Surrogate-model predictions

| Compound | Theory | Remark | Work per unit area to separate the interface into two free surfaces [J m-2] |
|---|---|---|---|
| Cmc21 Bi2SiO5(100) on Fm-3m Li2Te(111) | ML-estimated r²SCAN+rVV10 | - | 0.88 |
| R-3 Mo3Te4(01-12) on Pbam Pb3O4(100) | ML-estimated r²SCAN+rVV10 | this method failed a lab check: work of separation | 0.45 |